Calculated results with some random noise added

| formula | symmetry | case | method | remark | result |
|---|---|---|---|---|---|
| β-Ga2O3 | - | complex of C at an O site and a Li_i interstitial | approximate HSE06 | - | binding energy of the complex formed via C_O(0) + Li_i(+1) → C_O–Li_i(+1) 0.44 eV |
| InP | F-43m | vacancy-mediated S_P (V_P partner) carrying total charge 0, zinc-blende | approximate r2SCAN | - | long-range migration barrier (in all three dimensions) 2.39 eV |
| diamond-cubic Ge | - | empty Ge lattice site directly beside a single In atom replacing Ge | approximate HSE06 | - | fixed-charge binding energy for In_Ge(-1) + v_Ge(0) → In_Ge–v_Ge(-1) 1.06 eV |
| monoclinic ZrO2 | - | complex of Ti at a Zr site and an extra, interstitial F atom | approximate HSE06 | Ti_Zr–F_i can rearrange into a lower defect | location of ε(-1/-2) above the valence band edge 3.99 eV |
| monoclinic HfO2 | - | first-neighbour pair formed by La occupying one Hf site and one W atom in place of a host Hf atom | approximate HSE06 | - | fixed-charge binding energy for La_Hf(-1) + W_Hf(-1) → La_Hf–W_Hf(-2) 0.42 eV |
| bixbyite Sc2O3 | - | empty O lattice site in the first coordination shell of the V_O defect | approximate HSE06 | - | 0/-1 ionization level above the VBM 5.18 eV |
| 4H-SiC | - | nearest-neighbour pair of S at a site normally held by C and N at a site normally held by C | approximate HSE06 | - | transition level above valence band (+2/+1) 2.36 eV |
| zinc-blende SiGe | - | complex of a C_Si substitution and a missing germanium atom, an ordered alloy | approximate HSE06 | C_Si–v_Ge(0) can rearrange into a lower defect; C_Si(0) can rearrange into a lower defect; v_Ge(0) can rearrange into a lower defect | binding energy at E_F = the valence band's top 0.42 eV |
| Hf0.5Zr0.5O2 in hafnia's polar orthorhombic form, with Hf and Zr in alternate (001) planes | - | Sc_Hf substitution beside substitutional F on the O sublattice | approximate HSE06 | - | complex binding energy with E_F at mid-gap 0.64 eV |
| α-Al2O3 | - | Ga replacing an Al atom paired with a V_Al vacancy | approximate HSE06 | Ga_Al–v_Al(+2) can rearrange into a lower defect; Ga_Al–v_Al can rearrange into a lower defect; v_Al(+2) can rearrange into a lower defect; the host may rearrange around v_Al(+2); v_Al can rearrange into a lower defect | binding energy (positive if they attract) (Ga_Al(0) + v_Al(+2) → Ga_Al–v_Al(+2)) -0.14 eV |
| bixbyite Y2O3 | - | O at an interstitial site with the O interstitial as its nearest neighbour | approximate HSE06 | - | complex binding energy with E_F at the host's own trapped hole's level -1.19 eV |
| wurtzite AlN | - | first-neighbour pair formed by the S-on-N substitution and Zr occupying one Al site | approximate HSE06 | - | (+2/+1) level measured from the valence band maximum 3.3 eV |
| hafnon, HfSiO4 | - | N on O's site next to N on O's site | approximate HSE06 | - | 0/-2 charge-state transition energy above the VBM 3.36 eV |
| cubic CdTe | - | Cl_Te-V_Te pair | approximate HSE06 | the host may rearrange around Cl_Te–v_Te(+1); the host may rearrange around Cl_Te–v_Te(-1) | location of ε(+1/-1) above the valence band edge 1.61 eV |
| wurtzite GaN | P63mc | As on N's site next to interstitial F | approximate HSE06 | As_N–F_i can rearrange into a lower defect; F_i can rearrange into a lower defect | binding energy for all-neutral constituents 0.58 eV |
| β-Si3N4 | - | C on N's site next to P on Si's site | approximate HSE06 | some electrons of C_N–P_Si(-4) may be the host's own; C_N–P_Si(-4) may not be converged; some electrons of P_Si(-3) may be the host's own | binding energy (positive if they attract) (C_N(-1) + P_Si(-3) → C_N–P_Si(-4)) -1.84 eV |